Machine-learning estimates, not calculations

Calculations on a complex of a F atom occupying a Si site and substitutional O on the C sublattice in 3C-SiC with ML-estimated HSE06 yield a pair binding energy (F_Si(-1) + O_C(+1) → F_Si–O_C(0)) of 4.01 eV.
Calculations on S on As's site next to interstitial Na in zinc-blende GaAs (F-43m) with estimated HSE06 yield a complex binding energy with E_F at mid-gap of -0.42 eV.
Calculations on vanadium (V, which isn't a vacancy) on C's site next to interstitial Ni in C (Fd-3m) with ML-predicted HSE yield a binding energy (positive if they attract) (vanadium_C(+1) + Ni_i(+1) → vanadium_C–Ni_i(+2)) of -0.15 eV.
With ML-HSE06, we obtain for a Mo atom occupying an In site paired with Te replacing an As atom in CuAu-I ordered InGaAs2 (P-4m2) (an ordered alloy) a binding energy, neutral complex from neutral partners of 0.17 eV.
With ML-estimated HSE06, we obtain for S on Si's site next to interstitial Cu in diamond cubic Si (Fd-3m) a binding energy (positive if they attract) (S_Si(0) + Cu_i(0) → S_Si–Cu_i(0)) of 1.14 eV.
Calculations on a Zn atom occupying a Si site paired with interstitial Be in α-quartz SiO2 with ML-estimated HSE06 yield a reaction energy gain for Zn_Si(-2) + Be_i(+1) → Zn_Si–Be_i(-1) of 3.21 eV.
Calculations on a complex of hafnium substituting for scandium and nitrogen substituting for oxygen in cubic Sc2O3 (Ia-3) with estimated HSE06 yield a binding energy associated with Hf_Sc(+1) + N_O(0) → Hf_Sc–N_O(+1) of 0.08 eV.
With estimated HSE06, we obtain for a complex of C substituting for Ge and Sc on the Ge site in quartz-type GeO2 a stabilization energy of the pair in C_Ge(0) + Sc_Ge(+1) → C_Ge–Sc_Ge(+1) of 1.32 eV.
With ML-estimated HSE06, we obtain for an interstitial Mn atom directly beside substitutional Ga on the Ge site in zinc-blende SiGe (an ordered alloy) a pair binding energy (Ga_Ge(-1) + Mn_i(+1) → Ga_Ge–Mn_i(0)) of 0.59 eV.
Calculations on the first-neighbour pair formed by a vacancy on the O sublattice and Cd occupying one Zn site in wurtzite ZnO with estimated HSE06 yield a E_B (neutral) of 0.52 eV.
With ML-HSE06, we obtain for Re at a site normally held by Hf immediately neighbouring a single N interstitial in monoclinic HfO2 (P21/c) a binding energy (positive if they attract) (Re_Hf(+1) + N_i(0) → Re_Hf–N_i(+1)) of 1.13 eV.
With estimated HSE06, we obtain for an extra Cu atom between lattice sites next to C occupying one Ti site in anatase TiO2 (I41/amd) an energy gain upon C_Ti(0) + Cu_i(+1) + 2 e⁻ → C_Ti–Cu_i(-1) of 1.12 eV.
With ML-estimated HSE06, we obtain for Ba on the In sublattice and interstitial O on neighbouring sites in bixbyite In2O3 an energy lowering upon pairing, Ba_In(0) + O_i(+1) → Ba_In–O_i(+1) of 1.4 eV.
Calculations on a Fe atom occupying a Hf site next to a Ti_Zr substitution in Hf0.5Zr0.5O2 in hafnia's polar orthorhombic form, with Hf and Zr in alternate (001) planes with ML-HSE06 yield a binding energy of the -1 complex of 0.11 eV.
Calculations on a F interstitial paired with interstitial O in 2H-MoS2 (P63/mmc) with ML-HSE06 yield a binding energy (positive if they attract) (F_i(-1) + O_i(0) → F_i–O_i(-1)) of 0.26 eV.
With estimated HSE06, we obtain for Lu substituting for Si with Ti at a site normally held by Si as its nearest neighbour in β-Si3N4 a binding energy with the Fermi level at the valence band's top of 0.4 eV.